# Machine-learning estimates for known or invented materials (not simulated directly)

ML-r2SCAN+rVV10 run on NOBiF6 (P2_1) finished: bulk elastic modulus = 24.2 GPa
ML-r2SCAN run on CuIr2La2Si3 (Amm2) finished: bulk elastic modulus = 133 GPa
ML-r2SCAN run on PtY2Ge3 (Pmm2) finished: bulk elastic modulus = 98 GPa
ML-r2SCAN run on V2TlS4 (P2_1/m) finished: bulk elastic modulus = 37.1 GPa
ML-r2SCAN run on ZnAg3O2 (P-3m1) finished: bulk elastic modulus = 117 GPa
ML-r2SCAN run on Pd2Ti8O15 (C2/c) finished: bulk elastic modulus = 186 GPa
ML-r2SCAN+U+rVV10 run on V2SnF12 (P2_1) finished: bulk elastic modulus = 24.8 GPa
ML-r2SCAN run on Fe2Bi2S5 (Cmc2_1) finished: bulk elastic modulus = 41.0 GPa
ML-r2SCAN run on FeAs5O14 (P-1) finished: bulk elastic modulus = 112 GPa
ML-r2SCAN run on BePdSb4 (P2/m) finished: bulk elastic modulus = 69 GPa
ML-r2SCAN+rVV10 run on ordered K0.5Li1.5S (P-3m1) finished: bulk elastic modulus = 34.6 GPa
ML-r2SCAN run on TiV5Sn2 (P-4m2) finished: bulk elastic modulus = 118 GPa
ML-r2SCAN run on Ga3MgSr (Pm-3m) finished: bulk elastic modulus = 48.4 GPa
ML-r2SCAN run on PdPt3Zn4 (I4/mmm) finished: bulk elastic modulus = 189 GPa
ML-r2SCAN run on Hf3Zr3Si10 (I4/mmm) finished: bulk elastic modulus = 137 GPa
ML-r2SCAN+rVV10 run on NbV2Se6 (C2/m) finished: bulk elastic modulus = 36.5 GPa